| Compound | Functional | Remark | Electron tunneling barrier [eV] |
|---|---|---|---|
| In0.7Si0.3O1.65 deposited on ML tungsten diselenide | ML-r2SCAN with hybrid band edges | a learned potential made the glass; this method failed a lab check | -0.95 |
| erbium disilicate deposited on ML molybdenum disulfide | ML-r2SCAN with hybrid band edges | a learned potential made the glass; this method failed a lab check; 4f levels left out | 2.94 |